Q: What does ML-r2SCAN meta-GGA give for Ga–Ge–As–Te glass (4 at.% Ga, 5 at.% Ge, 17 at.% As and 74 at.% Te) (remark: a learned potential made the glass)?
A: The static relative permittivity εr is 28.9.